{"formula": "γ-Bi₂MoO₆(100)/rhombohedral Bi₂Te₃(0001) interface, lattice match 2", "xc": "ML-r²SCAN+rVV10 with HSE06 band edges", "VBO (Bi₂MoO₆ − Bi₂Te₃) [eV]": -2.11}
{"formula": "SnSe(100) [Pnma]/orthorhombic Ag₂BaSnS₄(001) interface", "xc": "ML-r²SCAN+rVV10 with HSE06 band edges", "VBO (SnSe − Ag₂BaSnS₄) [eV]": 0.38}
{"formula": "hexagonal MoSe₂(0001)/hexagonal MoS₂(0001) interface", "xc": "ML-r²SCAN+rVV10 with HSE06 band edges", "VBO (MoSe₂ − MoS₂) [eV]": 0.30}
{"formula": "cubic C(100)/monoclinic V₂O₅(001) interface", "xc": "ML-r²SCAN+rVV10 with HSE06 band edges", "VBO (C − V₂O₅) [eV]": 1.19}
{"formula": "tetragonal CaMoO₄(101)/monoclinic La₂Si₂O₇(011) interface", "xc": "ML-r²SCAN+rVV10 with HSE06 band edges", "VBO (CaMoO₄ − La₂Si₂O₇) [eV]": -0.58}
{"formula": "cubic K₂O(111)/cubic SrTiO₃(100) interface", "xc": "ML-r²SCAN+rVV10 with HSE06 band edges", "VBO (K₂O − SrTiO₃) [eV]": 1.80}
{"formula": "P-3m1 Nd2O3(01-11) on P42/mnm TiO2(110)", "xc": "ML-r²SCAN+rVV10 with HSE06 band edges", "remark": "4f levels left out", "VBO (Nd₂O₃ − TiO₂) [eV]": 0.45}
{"formula": "cubic CdTe(110)/orthorhombic Rb₂PtS₂(011) interface", "xc": "ML-r²SCAN+rVV10 with HSE06 band edges", "VBO (CdTe − Rb₂PtS₂) [eV]": -0.54}